We used a machine-learned model to estimate what the named method would give for every value below; these are not calculations or measurements. Some random noise has been added.

Evaluating the work of separation after relaxation for a layer of Al(111) on a substrate of SnO$_{2}$(110) with 1.2e15 atoms/cm² of F sandwiched between them (remark: not checked against measurements) with estimated r²SCAN gives 1.6 J m-2.
Entry for a vacancy decorated with two C and one In on adjacent substitutional sites in Si (elemental silicon): estimated HSE vacancy-dopant cluster binding energy (amount by which the neutral cluster lies below all its isolated neutral parts) = 3.1 eV.
When Ba on Be's site next to C on O's site in wurtzite BeO (P63mc) is treated with estimated HSE, the pairing energy (energy released on pairing) for neutral defects is 1.4 eV.
The predicted binding energy (positive if they attract) (between neutral defects) for an antimony substitutional complexed with a molybdenum substitutional in silicon, using estimated HSE, is 1.8 eV.
Entry for the Sn(100)/W-terminated W$_{2}$B(001) interface with S at 1.25 monolayer coverage (remark: not checked against measurements): estimated r²SCAN relaxed work of separation = 0.46 J m-2.
Q: What is the estimated r²SCAN interface segregation energy (lowest-energy interface site minus semiconductor bulk site) for the Ga_Ge substitutional defect at the Ge(100) face beneath a layer of Yb$_{3}$Ge$_{5}$ (AlB2 type with ordered vacancies) (remark: an idealized interface)? A: -0.9 eV.
For an extra Hf atom between lattice sites at an interface site in the CuS$_{2}$/Si(100) stack (remark: an idealized interface), the segregation energy (best interface site versus semiconductor bulk, negative values favour pile-up) expected from estimated r²SCAN is -4.1 eV.
Estimated r²SCAN predicts the work of separation (relaxed, with the impurity staying on whichever surface gives the lower energy) for Zn(0001) on Ti-terminated Ti$_{2}$AlC(0001) with B at 0.22 monolayer coverage where the two meet (remark: not checked against measurements) to be 3.10 J m-2.
With exchange and correlation described by estimated r²SCAN, the segregation energy for a single S interstitial at the Hf$_{5}$Ga$_{3}$ (relaxed from COD 1523286)/Si(100) interface (remark: an idealized interface) is -2.9 eV.
This section concerns In(101) on YAlO$_{3}$(100) with P at an areal density of 4.4 nm^-2 trapped beneath the film (remark: not checked against measurements), whose work of separation (relaxed, with the impurity staying on whichever surface gives the lower energy) in estimated r²SCAN is 0.84 J m-2.
Based on estimated r²SCAN, the relaxed separation work for a layer of In(101) on a substrate of ZrSi$_{2}$(001) with 1.4e15 atoms/cm² of N sandwiched between them (remark: not checked against measurements) is estimated at about 0.69 J m-2.
When gold on the silicon site complexed with zirconium on the germanium site in zinc-blende SiGe (modeled as an ordered alloy) is treated with estimated HSE, the binding energy (positive if they attract) (between neutral defects) is 1.07 eV.
When the Yb (fcc)/Si(110) interface with the Pt_i defect (remark: an idealized interface) is treated with estimated r²SCAN, the dopant segregation energy is -3.06 eV.
Modelling a substitutional Sn atom located at the Si(100)/HfRu boundary (remark: an idealized interface) with estimated r²SCAN, one finds that the bulk-to-interface transfer energy (dopant energy at the best interface site minus that in the semiconductor) is -0.2 eV.
Method: estimated r²SCAN; property: segregation energy (negative when the best interface site is more stable than a site inside the semiconductor); structure: the Cl_i defect at the Ge(100) face beneath a layer of Lu$_{3}$Si$_{5}$ (remark: an idealized interface); value: about -5.0 eV.
Estimated binding energy (neutral pair from neutral constituents, positive = bound) for a defect pair of an As substitutional and a Ru substitutional in Si-I (estimated HSE): 1.67 eV.
